# Values estimated by a neural network for possibly hypothetical materials (not simulated directly)

* CuNiRuSi (F-43m): ML-DFT-r2SCAN reflectance at the local minimum of the reflection spectrum 43 %
* AsAuCCaYb (P4/mbm): ML-DFT-r2SCAN reflectance at the local minimum of the reflection spectrum 31 %
* BaNdYGa3Si3 (P63/mmc): ML-DFT-r2SCAN reflectance at the local minimum of the reflection spectrum 43 %
* Rh2S2Zn (I4/mmm): ML-DFT-r2SCAN reflectance at the local minimum of the reflection spectrum 42 %
* Pa2Te (P4/nmm): ML-r²SCAN+rVV10 reflectance at the local minimum of the reflection spectrum 45 %
* AgIr2La4Ru2Zr (P4/mbm): ML-DFT-r2SCAN reflectance at the local minimum of the reflection spectrum 50 %
* Cr2IrB2 (Cmcm): ML-DFT-r2SCAN reflectance at the local minimum of the reflection spectrum 51 %
* BaCoSi2W4 (I-4m2): ML-DFT-r2SCAN reflectance at the local minimum of the reflection spectrum 47 %